Machine-learning estimates, not calculations

[estimated HSE06] theta-Al₂O₃, pair made of a Ta-on-Al substitution and a F-on-O substitution (TaAl–FO): binding energy (F_O (q = -1) + Ta_Al (q = 0) ⇌ (F_O–Ta_Al) (q = -1), energy released on pairing) = 1.79 eV
[estimated HSE06] ZrSiO₄ (space group I4₁/amd, no. 141), pair made of an In-on-Si substitution and a C-on-O substitution (InSi–CO): binding energy (C_O (q = +4) + In_Si (q = -1) ⇌ (C_O–In_Si) (q = +3), energy released on pairing) = 2.88 eV
[estimated HSE06] bixbyite In₂O₃, pair made of interstitial Be and a Sb-on-In substitution (Beᵢ–Sb_In): binding energy (neutral pair from neutral constituents, energy released on pairing) = -0.68 eV
[estimated HSE06] AlN, pair made of interstitial Cl and a S-on-N substitution (Clᵢ–S_N): binding energy (S_N (q = +1) + Clᵢ (q = 0) ⇌ (S_N–Clᵢ) (q = +1), energy released on pairing) = 0.13 eV
[ML-HSE06] GaN, pair made of the N self-interstitial and a Sc-on-Ga substitution (Nᵢ–Sc_Ga): binding energy (Sc_Ga (q = 0) + Nᵢ (q = +1) ⇌ (Sc_Ga–Nᵢ) (q = +1), energy released on pairing) = 0.21 eV
[surrogate HSE06] C (space group Fd-3m), Sb on C's site next to Se on C's site: binding energy (E_F at midgap, energy released on pairing) = -1.46 eV
[ML-HSE06] InGaZnO₄ (space group P2/m, no. 10), pair made of a Hf-on-Ga substitution and an Al-on-Zn substitution (HfGa–AlZn), an ordered alloy: binding energy (Al_Zn (q = +1) + Hf_Ga (q = +1) ⇌ (Al_Zn–Hf_Ga) (q = +2), energy released on pairing) = -0.22 eV
[ML-estimated HSE06] Ge, pair made of substitutional S and substitutional Pt (SGe–PtGe): binding energy (Pt_Ge (q = -1) + S_Ge (q = 0) ⇌ (Pt_Ge–S_Ge) (q = -1), energy released on pairing) = 1.25 eV
[estimated HSE06] monoclinic ZrO2 (space group P21/c), N on O's site next to Zn on Zr's site: binding energy (E_F at midgap, energy released on pairing) = -0.44 eV
[surrogate HSE06] β-Ga2O3 (space group C2/m), Be on Ga's site next to Nb on Ga's site: binding energy (Be_Ga (q = -1) + Nb_Ga (q = +1) ⇌ (Be_Ga–Nb_Ga) (q = 0), energy released on pairing) = 0.61 eV
[surrogate HSE06] hexagonal La₂O₃ (space group P3̄m1, no. 164), pair made of a Ge-on-La substitution and a B-on-La substitution (GeLa–BLa): binding energy (B_La (q = +2) + Ge_La (q = +1) ⇌ (B_La–Ge_La) (q = +3), energy released on pairing) = 0.67 eV
[ML-predicted HSE06] zinc-blende ZnS (space group F4̄3m, no. 216), pair made of a Te-on-S substitution and a Li-on-Zn substitution (TeS–LiZn): binding energy (Li_Zn (q = -1) + Te_S (q = +2) + h⁺ ⇌ (Li_Zn–Te_S) (q = +2), energy released on pairing) = 1.45 eV